{"formula": "(20-21) Ta2CuRh surface", "sg": "P63/mmc, #194", "xc": "ML-DFT (r2SCAN)", "E_vac − E_F [eV]": 4.4}
{"formula": "Mn2SiTe3", "sg": "Pnnm, #58", "case": "temperature: 300", "xc": "ML-DFT (r2SCAN)", "direction-averaged phonon thermal conductivity of the isotopically pure crystal at room temperature from the Boltzmann transport equation with r2SCAN [W/m-K]": 1.2}